## Fm-3m NaF(100) on Fm-3m CsF(110), fit 2
ML-r2SCAN+rVV10 results
remark: this method failed a lab check
work of separation W_sep: 0.3 J/m^2

## TaNi3 (001)/Ti3AlC (110)
ML-r2SCAN+rVV10 results
remark: this method failed a lab check
work of separation W_sep: 4.8 J/m^2

## Im-3m Na(100) on F-43m InAs(110)
ML-r2SCAN+rVV10 results
remark: this method failed a lab check
work of separation W_sep: 0.9 J/m^2

## ScPt3 (100)/SrMoO4 (001), coincidence cell 2
ML-r2SCAN+rVV10 results
remark: this method failed a lab check
work of separation W_sep: 1.4 J/m^2

## PbF4 (001)/cubic LaAlO3 (110)
ML-r2SCAN+rVV10 results
remark: this method failed a lab check
work of separation W_sep: 1.7 J/m^2

## InGaAs2 (100) [zincblende (110)]/In6S7 (001)
ML-r2SCAN+rVV10 results
remark: this method failed a lab check
work of separation W_sep: 0.7 J/m^2

## P63/mmc Ti2GaN(0001) on C2/m Ni3Sn4(100), fit 3
ML-r2SCAN+rVV10 results
remark: this method failed a lab check
work of separation W_sep: 4.0 J/m^2

## CdF2 (110)/UO3 (110)
ML-r2SCAN+rVV10 results
remark: this method failed a lab check
work of separation W_sep: 1.3 J/m^2

## Mg2Ge (111)/B6As (10-11)
ML-r2SCAN+rVV10 results
remark: this method failed a lab check
work of separation W_sep: 1.5 J/m^2

## SrF2 (111)/As2Te3 (100)
ML-r2SCAN+rVV10 results
remark: this method failed a lab check
work of separation W_sep: 0.2 J/m^2

## PdSb2 (100)/CuGaS2 (110)
ML-r2SCAN+rVV10 results
remark: this method failed a lab check
work of separation W_sep: 0.6 J/m^2

## Im-3m W(110) on P42/mnm IrO2(110)
ML-r2SCAN+rVV10 results
remark: this method failed a lab check
work of separation W_sep: 4.3 J/m^2

## Ag (111)/RbTmS2 (0001)
ML-r2SCAN+rVV10 results
remark: this method failed a lab check
work of separation W_sep: 0.3 J/m^2

## AlP (111)A/LiF (100)
ML-r2SCAN+rVV10 results
remark: this method failed a lab check
work of separation W_sep: 0.7 J/m^2

## AuSn4 (001)/Pr2O2S (0001), coincidence cell 4
ML-r2SCAN+rVV10 results
remark: this method failed a lab check
work of separation W_sep: 0.6 J/m^2

## Fm-3m PbSe(110) on R-3m BaTiF6(01-12)
ML-r2SCAN+rVV10 results
remark: this method failed a lab check
work of separation W_sep: 0.3 J/m^2